ML-r2SCAN gives orthorhombic AlMgB<sub>4</sub> [Cmmm, no. 65] a 33 component of the elastic stiffness tensor in Voigt notation of 340 GPa.
ML-r2SCAN predicts that MnNi6Cu [P-31m] has a 33 component of the elastic stiffness tensor in Voigt notation of 357 GPa.
ML-r2SCAN gives tetragonal Ag<sub>5</sub>Nb<sub>4</sub>As<sub>5</sub> [I-4, no. 82] a 33 component of the elastic stiffness tensor in Voigt notation of 146 GPa.
ML-r2SCAN gives hexagonal ZnHf<sub>3</sub>B<sub>2</sub> [P6<sub>3</sub>/mmc, no. 194] a 33 component of the elastic stiffness tensor in Voigt notation of 207 GPa.